A fitted model's guesses (not simulated directly):

We ran ML-HSE06 on CaInI3 (Cmcm) and found that its electronic contribution to the dielectric constant is 4.7. We ran ML-HSE06 on a Cl_O center in CrVO4-type AlPO₄ (remark: further charges may be stable) and found that its charge-state transition level (−1/0) referenced to the VBM is 5.0 eV. When the (021) surface of HfCr2Si6 (Cmcm) is calculated with ML-r2SCAN, the WF is 4.6 eV. We ran ML-r2SCAN+rVV10, averaged at 300 K on monoclinic K₆Ge₂O₇ (P2₁/c) and found that its mean hole effective mass mh* is 18 m₀. When TiO₂(101) (I4₁/amd) with a NaScO₂(0001) overlayer is calculated with ML-r2SCAN+rVV10 (remark: this method failed a lab check), the work of interfacial separation is 0.7 J/m2. We ran ML-r2SCAN with HSE06 band edges on a Cl_Te center in cubic CaBa₂TeO₆ (Fm-3m) (remark: further charges may be stable) and found that its charge-state transition level (−1/0) referenced to the VBM is 2.3 eV. When monoclinic SnYbPb₃MgTe₆ (P2/c) is calculated with ML-HSE06, the estimated bandgap energy is 0.3 eV. We ran ML-r2SCAN+rVV10 with HSE06 band edges on Ir(001)/PbF₂(110) and found that its barrier height ΦBn is 2.9 eV. We ran ML-r2SCAN with HSE06 band edges on a Zr_Mg center in orthorhombic magnesium beryllium palladium sulfide Mg₃BePd₂S₆ (Pca2₁) (remark: further charges may be stable) and found that its charge-state transition level (0/+1) referenced to the VBM is 1.6 eV. We ran ML-r2SCAN on monoclinic calcium lanthanum tantalum oxide Ca₂La₂Ta₃O₁₁ (P2₁) and found that its incompressibility is 158 GPa. We ran ML-r2SCAN on glassy B₂O₃-SiO₂-ZnO (30.7 mol% B₂O₃ and 14.4 mol% ZnO, balance SiO₂) (remark: a learned potential made the glass) and found that its static relative permittivity is 4.3. We ran ML-PBEsol on CaRu2Al2B (P4/mmm) and found that its formation energy per atom is -0.5 eV atom⁻¹. When a V_Ge center in tetragonal MgAg₂GeSe₄ (I-42m) (optimal growth conditions for forming the defect) is calculated with ML-r2SCAN with HSE06 band edges (remark: further charges may be stable), the defect formation energy at mid-gap is 2.6 eV. We ran ML-r2SCAN on trigonal TaKO₂Cl(11-22) surface (P3₁21) and found that its specific surface energy is 0.5 J/m2. When the Al(111)/Sm₂O₂S(0001) interface is calculated with ML-r2SCAN+rVV10 with HSE06 band edges (remark: this method failed a lab check; 4f levels left out), the barrier height ΦBn is 0.8 eV. We ran ML-r2SCAN+rVV10 on orthorhombic cesium hafnium sulfide CsHfS₄(001) surface (P2₁2₁2₁) and found that its valence band maximum below the vacuum level is 3.8 eV. We ran ML-r2SCAN on orthorhombic NbTiBCN (Imm2) and found that its incompressibility is 299 GPa. We ran ML-r2SCAN+rVV10 with HSE06 band edges on the TaS₂–single-layer GaSe interface (remark: this method failed a lab check) and found that its barrier height ΦBn is 2.5 eV. We ran ML-r2SCAN on hexagonal intermetallic Nb₆NiSn₂ (P-62m) and found that its ρ(300 K) is 81 uOhm cm. When the Nb₃Se₄(10-10)/cubic CsPbBr₃(100) interface is calculated with ML-r2SCAN+rVV10 with HSE06 band edges (remark: this method failed a lab check), the barrier height ΦBn is 0.2 eV. We ran ML-r2SCAN on a dilute solid solution of platinum in cubic Ag (Fm-3m) and found that its enthalpy of solution from the pure element is 0.0 eV. When the (111) surface of YGe3N5 (F-43m) (from the bulk band edges) is calculated with ML-HSE06, the valence band maximum below the vacuum level is 5.2 eV. We ran ML-r2SCAN on Sr4ZnO5 (C2/m) and found that its rigidity modulus is 48 GPa. When orthorhombic calcium samarium nickel oxide CaSm₂NiO₅ (Immm) is calculated with ML-r2SCAN+U and HSE06, the electronic contribution to the dielectric constant is 4.1. We ran ML-r2SCAN on trigonal intermetallic ScAu₂Be₁₅(01-12) surface (P3m1) and found that its specific surface energy is 2.2 J/m2. When glassy Al₂O₃-doped ZrO₂ (21.2 mol% Al₂O₃) is calculated with ML-r2SCAN+rVV10 (remark: a learned potential made the glass), the gravimetric density is 4.8 g cm⁻³. We ran ML-r2SCAN+rVV10 on CuZn(110)/Si-ended Ti₃SiC₂(0001) (remark: this method failed a lab check) and found that its work of separation (WoS) is 2.9 J/m2. We ran ML-r2SCAN+rVV10 on tetragonal Al₃AgAs₂Te₂ (P-4m2) (remark: without LO-TO splitting) and found that its highest Γ-point phonon frequency is 379 cm^-1. We ran ML-HSE06+SOC on In0.3125Ga0.6875As/In0.4375Ga0.5625As0.5625P0.4375 on AlAs(001) (remark: this method failed a lab check) and found that its conduction-band offset (In₀.₄₃₇₅Ga₀.₅₆₂₅As₀.₅₆₂₅P₀.₄₃₇₅ minus In₀.₃₁₂₅Ga₀.₆₈₇₅As) is 0.2 eV. When a V_As center in monoclinic sodium indium gallium arsenide Na₂₄InGa₃As₁₂ (P2₁/m) (optimal growth conditions for forming the defect) is calculated with ML-r2SCAN with HSE06 band edges (remark: further charges may be stable), the defect formation energy at mid-gap is 1.0 eV. We ran ML-HSE06+SOC on the InP/Ga₀.₃₇₅In₀.₆₂₅As heterojunction, strained to InAs₀.₅₆₂₅P₀.₄₃₇₅ (001) (remark: this method failed a lab check) and found that its conduction-band offset (In₀.₆₂₅Ga₀.₃₇₅As minus InP) is -0.4 eV. We ran ML-r2SCAN+rVV10 on tetragonal CoSr₂BON(113) surface (P4/nmm) and found that its specific surface energy is 1.1 J/m2.